Estimates for ideal, clean interfaces

* RbHoO<sub>2</sub>(10-11) covered by MgGeAs<sub>2</sub>(110): estimated r2SCAN+rVV10 interfacial work of separation 1 J m⁻²
* HfSiS(001) covered by Ca(111): estimated r2SCAN+rVV10 interfacial work of separation 1.3 J m⁻²
* R-3m KSmS2(10-14) on P63/mmc SrCuAs(10-10): estimated r2SCAN+rVV10 interfacial work of separation 1 J m⁻²
* KF(100) covered by PtAs<sub>2</sub>(100): estimated r2SCAN+rVV10 interfacial work of separation 0.2 J m⁻²
* Fm-3m Ca(110) on Fm-3m Pt(100): estimated r2SCAN+rVV10 interfacial work of separation 4 J m⁻²
* P-4m2 CdZnTe2(112) [zincblende (110)] on Fddd Sc2S3(001): estimated r2SCAN+rVV10 interfacial work of separation 0.4 J m⁻²
* CaPdF<sub>6</sub>(01-12) covered by hexagonal Si<sub>3</sub>N<sub>4</sub>(10-10): estimated r2SCAN+rVV10 interfacial work of separation 2.3 J m⁻²
* Sr<sub>4</sub>As<sub>2</sub>O(001) covered by NdHg(100): estimated r2SCAN+rVV10 (remark: this method failed a lab check: work of separation) interfacial work of separation 1.1 J m⁻²